compound & method & remark & estimated E$_{g}$ excluding tail states [eV] \\
\hline
amorphous Si8Te92 & ML-DFT-HSE06 & a learned potential made the glass & 1.2 \\